Estimates for ideal, clean interfaces

L12 Ni₃Si (110)/cubic ZrC (100) stack | surrogate r2SCAN+rVV10 | ideal work of separation 4.22 J/m2
hexagonal MoN (112̄0)/orthorhombic Ni₂Ge (001) stack | surrogate r2SCAN+rVV10 | ideal work of separation 3.7 J/m2
tetragonal Nb₅Si₃ (110)/tetragonal FePt (100) stack | surrogate r2SCAN+rVV10 | ideal work of separation 4.26 J/m2
cubic HfC (100)/hcp Os (0001) stack | surrogate r2SCAN+rVV10 | ideal work of separation 3.57 J/m2
fluorite-type PrH₂ (110)/cubic Ba₃SnO (110) stack | surrogate r2SCAN+rVV10 | ideal work of separation 0.8 J/m2
Pm-3m MgAg(111) on P-1 Mg2V2O7(001) | surrogate r2SCAN+rVV10 (remark: this method failed a lab check: work of separation) | ideal work of separation 1.1 J/m2
film of Al (001) on Ni₂B (101) | surrogate r2SCAN+rVV10 (remark: this method has passed no lab check, and failed one on pairs that react) | ideal work of separation 4.04 J/m2
P-3m1 Sc2C(0001) on P4/mbm V3B2(201) | surrogate r2SCAN+rVV10 | ideal work of separation 3.39 J/m2
WC-type MoP (0001)/orthorhombic FeP₂ (001) stack | surrogate r2SCAN+rVV10 (remark: this method failed a lab check: work of separation) | ideal work of separation 4.58 J/m2
cubic LaCd (111)/trigonal PtSe₂ (0001) stack | surrogate r2SCAN+rVV10 | ideal work of separation 2.34 J/m2
6H SiC(0001)B on P-3m1 CaO2H2(0001) | surrogate r2SCAN+rVV10 | ideal work of separation 1.14 J/m2
rock-salt ThSe (100)/tetragonal SnF₄ (001) stack | surrogate r2SCAN+rVV10 (remark: this method failed a lab check: work of separation) | ideal work of separation 4.45 J/m2